Rough figures, taken from calculations and perturbed at random

approximate r2SCAN run on Al2O3, 0 state of interstitial Sn, θ-phase finished: migration energy (along [0 1 0]) = 0.57 eV